Q: What does ML-r2SCAN+rVV10 give for amorphous As4Ge11S6Se79 (remark: a learned potential made the glass)?
A: The density is 4.09 g/cm³.

Q: What does ML-r2SCAN+rVV10 with HSE06 band edges give for Pa-3 PdAs2(100) on P63mc AlN(0001)A, fit 2 (remark: this method failed a lab check)?
A: The electron barrier is 2.44 eV.

Task: estimate the ML-DFT-r2SCAN result for amorphous Ni25Fe75 (remark: a learned potential made the glass).
Answer: formation energy 0.07 eV/atom

Task: estimate the ML-r2SCAN+U result for Al2KO4 [P21/m, no. 11].
Answer: bulk modulus 91 GPa

Task: estimate the ML-r2SCAN with HSE06 band edges result for VPt3 on GaSb(001) (remark: this method failed a lab check).
Answer: electron barrier 0.45 eV

Task: estimate the ML-r2SCAN+rVV10 result for InMgCs3P4 [Ibam, no. 72].
Answer: hole mass 1.16 m_e

Q: What does ML-r2SCAN+rVV10 with HSE06 band edges give for P6/mmm NbB2(10-11) on P4/mmm K2PdCl4(201) (remark: this method failed a lab check)?
A: The electron barrier is 0.61 eV.

Q: What does ML-r2SCAN+rVV10 with HSE06 band edges give for the cubic Th(100)/tetragonal In2S3(001) contact (remark: this method failed a lab check)?
A: The electron barrier is -0.04 eV.

Task: estimate the ML-DFT-r2SCAN result for PtCa5Ta2 [Amm2, no. 38].
Answer: plasma frequency 2.03 eV

Task: estimate the ML-r2SCANh result for Mn5Sr5O13 [P4/m, no. 83] (remark: without LO-TO splitting).
Answer: highest zone-center phonon frequency 693 cm⁻¹

Task: estimate the ML model of a learned potential result for amorphous Si56Al44 oxide.
Answer: density 2.42 g/cm³

Q: What does ML-r2SCAN+rVV10 with HSE06 band edges give for a film of orthorhombic PrScO3(100) on hexagonal CuScO2(11-22), fit 2 (remark: 4f levels left out)?
A: The valence offset (film less substrate) is -1.84 eV.

Task: estimate the ML model of a learned potential result for amorphous Ti0.52Si0.48O2.
Answer: density 3.00 g/cm³

Q: What does ML-DFT-r2SCAN give for a dilute Hf solute in body-centered tetragonal indium?
A: The heat of solution from its element is 0.12 eV.

Q: What does ML-r2SCAN+rVV10 give for Rb4HI2Cl [P2/m] (at 300 K)?
A: The isotopically pure lattice thermal conductivity is 0.65 W/(m K).

Task: estimate the ML-RPBE result for the (10-10) surface of F2Ni3Ru [P63/mmc].
Answer: adsorption energy of H by RPBE -0.32 eV